Estimated by a model fitted to DFT

| crystal | symmetry | system | functional | remark | result |
|---|---|---|---|---|---|
| m-zirconium(IV) oxide | - | Be_{Zr}–Be_{Zr} | ML-hybrid DFT (HSE06) | shallow levels aren't counted | (+/0) level relative to the valence band maximum 0.52 eV |
| elemental silicon | - | diffusion of interstitial cadmium, 1+ charge state | surrogate hybrid DFT (HSE06) | - | migration barrier 0.57 eV |
| orthorhombic yttrium(III) fluoride | - | diffusion of interstitial zirconium, 2+ charge state | ML-predicted DFT (r2SCAN) | - | migration barrier 1.71 eV |
| germanium | - | O_{Ge}–F_{i} | estimated hybrid DFT (HSE06) | - | binding energy of the complex (O_{Ge}^{0} + F_{i}^{-} → (O_{Ge}–F_{i})^{-}, > 0 is attractive) 1.1 eV |
| β-trisilicon tetranitride | No. 176 | B_{Si}–Li_{Si} | estimated hybrid DFT (HSE06) | - | binding energy of the complex (Fermi energy at the valence band edge, > 0 is attractive) 1.2 eV |
| 3C-carborundum | - | diffusion of interstitial ruthenium, 1+ charge state | surrogate DFT (r2SCAN) | - | migration barrier 2.13 eV |
| CuAu-I ordered InGaAs2 | P-4m2 | Sn on In's site next to interstitial Ni, an ordered alloy | ML-hybrid DFT (HSE06) | - | binding energy of the complex (Sn_{In}^{+} + Ni_{i}^{0} → (Sn_{In}–Ni_{i})^{+}, > 0 is attractive) 0.06 eV |
| zinc telluride | - | Ga_{Zn}–Si_{Zn} | surrogate hybrid DFT (HSE06) | - | binding energy of the complex (neutral defects, > 0 is attractive) 0.53 eV |
| zincblende Si0.5Ge0.5 | - | Ag_{Si}–V_{Ge}, an ordered alloy | ML-predicted hybrid DFT (HSE06) | - | binding energy of the complex (Ag_{Si}^{-} + V_{Ge}^{-} → (Ag_{Si}–V_{Ge})^{2-}, > 0 is attractive) 2.2 eV |
| rutile tin(IV) oxide | - | Mo_{Sn}–Cr_{i} | estimated hybrid DFT (HSE06) | - | binding energy of the complex (Mo_{Sn}^{+} + Cr_{i}^{2+} → (Mo_{Sn}–Cr_{i})^{3+}, > 0 is attractive) -0.39 eV |
| zincblende boron monoarsenide | - | diffusion of boron-site nickel via boron vacancies, neutral charge state | ML-predicted DFT (r2SCAN) | - | migration barrier 3.39 eV |
| zinc monoxide | - | diffusion of interstitial phosphorus, 1+ charge state | estimated hybrid DFT (HSE06) | - | migration barrier 1.24 eV |
| bromellite (beryllium monoxide) | - | Na_{Be}–C_{i} | ML-predicted hybrid DFT (HSE06) | - | binding energy of the complex (Na_{Be}^{-} + C_{i}^{2-} → (Na_{Be}–C_{i})^{3-}, > 0 is attractive) -0.62 eV |
| monoclinic hafnium(IV) oxide | No. 14 | Be_{Hf}–P_{O} | ML-estimated hybrid DFT (HSE06) | shallow levels aren't counted | (5+/3+) level relative to the valence band maximum 1.36 eV |
| gallium monophosphide | - | diffusion of interstitial tin, 2+ charge state | ML-predicted DFT (r2SCAN) | - | migration barrier 1.34 eV |
| α-aluminum(III) oxide | - | Cr_{i}–O_{i} | estimated hybrid DFT (HSE06) | - | binding energy of the complex (Cr_{i}^{3+} + O_{i}^{+} → (Cr_{i}–O_{i})^{4+}, > 0 is attractive) -0.74 eV |
| rutile germanium(IV) oxide | - | diffusion of interstitial hydrogen, 1- charge state | surrogate hybrid DFT (HSE06) | - | migration barrier 0.73 eV |
| cuprite (red copper oxide) | - | Li_{Cu}–O_{i} | ML-hybrid DFT (HSE06) | - | binding energy of the complex (Li_{Cu}^{0} + O_{i}^{2-} → (Li_{Cu}–O_{i})^{2-}, > 0 is attractive) 0.37 eV |
| low quartz (silicon(IV) oxide) | - | Ga_{Si}–Sn_{Si} | surrogate hybrid DFT (HSE06) | - | binding energy of the complex (Ga_{Si}^{-} + Sn_{Si}^{0} → (Ga_{Si}–Sn_{Si})^{-}, > 0 is attractive) -0.05 eV |
| ordered Hf0.5Zr0.5O2 | No. 7 | Ga_{Hf}–La_{Hf}, an ordered alloy | estimated hybrid DFT (HSE06) | - | binding energy of the complex (Fermi level at the host's own trapped hole's level, > 0 is attractive) 1.01 eV |
| gallium mononitride | - | S_{N}–Zr_{Ga} | surrogate hybrid DFT (HSE06) | - | binding energy of the complex (Fermi energy at the valence band edge, > 0 is attractive) -0.73 eV |
| zircon-type ZrSiO4 | - | Hf_{Zr}–Sc_{Si} | estimated hybrid DFT (HSE06) | - | binding energy of the complex (Hf_{Zr}^{0} + Sc_{Si}^{-} → (Hf_{Zr}–Sc_{Si})^{-}, > 0 is attractive) 0.11 eV |
| zinc-blende GaAs | F-43m | La on Ga's site next to Te on As's site | ML-hybrid DFT (HSE06) | - | binding energy of the complex (La_{Ga}^{0} + Te_{As}^{+} → (La_{Ga}–Te_{As})^{+}, > 0 is attractive) 0.05 eV |
| molybdenite (moly disulfide) | No. 194 | Te_{S}–S_{i} | estimated hybrid DFT (HSE06) | shallow levels aren't counted | (+/0) level's depth below the conduction band minimum 1.17 eV |
| β-gallium sesquioxide | - | diffusion of oxygen-site phosphorus via oxygen vacancies, 1- charge state | ML-DFT (r2SCAN) | - | migration barrier 3.77 eV |
| ordered crystalline indium gallium zinc oxide | - | diffusion of interstitial boron, 1+ charge state | surrogate DFT (r2SCAN) | - | migration barrier 1.17 eV |
| aluminium nitride | - | As_{N}–Ca_{Al} | ML-hybrid DFT (HSE06) | shallow levels aren't counted | (2+/+) level's depth below the conduction band minimum 4.39 eV |
| 2H-tungsten(IV) selenide | No. 194 | Ca_{W}–Lu_{W} | ML-estimated hybrid DFT (HSE06) | - | binding energy of the complex (Ca_{W}^{0} + Lu_{W}^{0} → (Ca_{W}–Lu_{W})^{0}, > 0 is attractive) 1.34 eV |
| bixbyite diindium trioxide | No. 206 | C_{In}–W_{In} | ML-estimated hybrid DFT (HSE06) | - | binding energy of the complex (neutral defects, > 0 is attractive) 0.89 eV |
| cubic yttrium sesquioxide | No. 206 | P_{Y}–O_{i} | estimated hybrid DFT (HSE06) | shallow levels aren't counted | (2-/4-) level relative to the valence band maximum 5.41 eV |
| magnesium monoxide | - | F_{i}–Mn_{i} | surrogate hybrid DFT (HSE06) | shallow levels aren't counted | (3+/2+) level's depth below the conduction band minimum 5.57 eV |
| BN | F-43m | F on N's site next to Si on B's site | ML-estimated hybrid DFT (HSE06) | shallow levels aren't counted | (+/0) level relative to the valence band maximum 4.33 eV |